Output of a DFT surrogate for possibly hypothetical materials (not simulated directly).

When amorphous Ge41Si26Se25Te8 is calculated with ML-r2SCAN+rVV10 (remark: a learned potential made the glass), the ρ is 4.4 g/cm3.
When amorphous Ti₀.₆₅Hf₀.₂₇Pb₀.₀₈Ox is calculated with ML-r2SCAN+rVV10 (remark: a learned potential made the glass), the ρ is 6.0 g/cm3.
We ran ML-r2SCAN+rVV10 on amorphous Al50Y34Lu16 oxynitride with 50% N (remark: a learned potential made the glass) and found that its ρ is 5.0 g/cm3.
When amorphous Ga–Te–S (18 at.% Ga, 59 at.% Te and 23 at.% S) is calculated with ML-r2SCAN+rVV10 (remark: a learned potential made the glass), the ρ is 5.0 g/cm3.
When amorphous Hf20Nb46Ta24Ni10 is calculated with ML-DFT (r2SCAN) (remark: a learned potential made the glass), the ρ is 11.6 g/cm3.
We ran ML-r2SCAN+rVV10 on amorphous Hf₀.₅₄La₀.₃Al₀.₁Zr₀.₀₆Ox (remark: a learned potential made the glass) and found that its ρ is 7.7 g/cm3.
We ran ML-r2SCAN+rVV10 on amorphous aluminum lanthanum oxide (La/(Al+La) = 0.18) (remark: a learned potential made the glass) and found that its ρ is 3.9 g/cm3.
When amorphous Si95Al3B2 oxynitride with 35% N is calculated with ML-r2SCAN+rVV10 (remark: a learned potential made the glass), the ρ is 2.6 g/cm3.
We ran ML-r2SCAN+rVV10 on amorphous zirconium germanium hafnium oxide (Ge/(Zr+Ge+Hf) = 0.06, Hf/(Zr+Ge+Hf) = 0.03) (remark: a learned potential made the glass) and found that its ρ is 5.6 g/cm3.
When amorphous La₀.₇₁Zr₀.₁₆Hf₀.₁₃Ox is calculated with ML-r2SCAN+rVV10 (remark: a learned potential made the glass), the ρ is 6.5 g/cm3.
When amorphous In–Si–S (16 at.% In, 22 at.% Si and 62 at.% S) is calculated with ML-r2SCAN+rVV10 (remark: a learned potential made the glass), the ρ is 2.9 g/cm3.
We ran ML-r2SCAN+rVV10 on amorphous K-B-Si-O-N (cation ratio K:B:Si = 55:28:17, N/(N+O) = 0.32) (remark: a learned potential made the glass) and found that its ρ is 2.6 g/cm3.
When amorphous Al–Ge–Se (6 at.% Al, 16 at.% Ge and 78 at.% Se) is calculated with ML-r2SCAN+rVV10 (remark: a learned potential made the glass), the ρ is 4.1 g/cm3.
When amorphous Sb–Se–S (21 at.% Sb, 39 at.% Se and 40 at.% S) is calculated with ML-r2SCAN+rVV10 (remark: a learned potential made the glass), the ρ is 4.0 g/cm3.
When amorphous Zr₀.₄₆Hf₀.₄₃Al₀.₁₁Ox is calculated with ML-r2SCAN+rVV10 (remark: a learned potential made the glass), the ρ is 7.1 g/cm3.
When amorphous In–Sn–Si (17 at.% In, 11 at.% Sn and 72 at.% Si) is calculated with ML-r2SCAN+rVV10 (remark: a learned potential made the glass), the ρ is 4.5 g/cm3.